Estimated by a model fitted to DFT

hexagonal PtSn (10-11) grown on trigonal SnSe2 (0001) by estimated r²SCAN+rVV10 (remark: this method failed a lab check: work of separation) -> work of separation 1.1 J/m²
hexagonal Cd (0001) grown on tetragonal BaCu2O2 (100) by estimated r²SCAN+rVV10 (remark: this method failed a lab check: work of separation) -> work of separation 0.9 J/m²
cubic ScSb (100) grown on tetragonal NbPd3 (001) by estimated r²SCAN+rVV10 -> work of separation 2.5 J/m²
I4/mmm MoSi2(101) on P63/mmc Co(0001) by estimated r²SCAN+rVV10 -> work of separation 4.2 J/m²
trigonal Ta2C (10-10) grown on bct In (101) by estimated r²SCAN+rVV10 -> work of separation 3 J/m²
cubic TbHg (111) grown on orthorhombic Nb2C (100) by estimated r²SCAN+rVV10 -> work of separation 3.4 J/m²
cubic CaS (100) grown on rhombohedral NaErS2 (0001) by estimated r²SCAN+rVV10 -> work of separation 0.3 J/m²
orthorhombic NiGe (001) grown on cubic CaSe (100) by estimated r²SCAN+rVV10 (remark: this method failed a lab check: work of separation) -> work of separation 0.6 J/m²
trigonal TiSe2 (0001) grown on cubic ZnGa2O4 (111) by estimated r²SCAN+rVV10 (remark: this method failed a lab check: work of separation) -> work of separation 0.8 J/m²
cubic LaPb3 (100) grown on scheelite-type CaWO4 (101) by estimated r²SCAN+rVV10 (remark: this method failed a lab check: work of separation) -> work of separation 0.8 J/m²
delafossite PtCoO2 (01-12) grown on hexagonal MnAs (10-10) by estimated r²SCAN+rVV10 -> work of separation 1.5 J/m²
Pm-3m SrMg(100) on P4/nmm PrOI(001) by estimated r²SCAN+rVV10 (remark: this method failed a lab check: work of separation) -> work of separation 0.4 J/m²
cubic Nb3Ge (100) grown on tetragonal Cu2ZnSiTe4 (001) by estimated r²SCAN+rVV10 (remark: this method failed a lab check: work of separation) -> work of separation 2.3 J/m²
cubic HfW2 (100) grown on face-centered cubic Rh (100) by estimated r²SCAN+rVV10 -> work of separation 6.1 J/m²
tetragonal Sr2ZnN2 (110) grown on rhombohedral CsICl2 (01-12) by estimated r²SCAN+rVV10 -> work of separation 0.4 J/m²
cubic LaH2 (110) grown on orthorhombic Sb2S3 (100) by estimated r²SCAN+rVV10 (remark: this method failed a lab check: work of separation) -> work of separation 2 J/m²
cubic VN (100) grown on tetragonal Ti5Si4 (001) by estimated r²SCAN+rVV10 -> work of separation 3 J/m²
RuAl (110)/MgTiO3 (0001) stack by estimated r²SCAN+rVV10 (remark: this method failed a lab check: a work of adhesion's change between two substrates) -> work of separation 0.9 J/m²
CsCl-type ErMg (100) grown on orthorhombic Ni3B (001) by estimated r²SCAN+rVV10 -> work of separation 4 J/m²
Im-3m Mo(110) on Cmce CoGe2(111) by estimated r²SCAN+rVV10 -> work of separation 3.6 J/m²
Ca (111)/MgB2 (10−11) stack by estimated r²SCAN+rVV10 (remark: this method has passed no lab check, and failed one on pairs that react) -> work of separation 1.8 J/m²
CrSi2-type TaGe2 (10-11) grown on face-centered cubic Rh (110) by estimated r²SCAN+rVV10 -> work of separation 4.7 J/m²
rock-salt ThGe (100) grown on tetragonal Nb5Se4 (110) by estimated r²SCAN+rVV10 -> work of separation 1.3 J/m²
Fm-3m TiC(100) on P63/mmc Sm(0001) by estimated r²SCAN+rVV10 -> work of separation 2.6 J/m²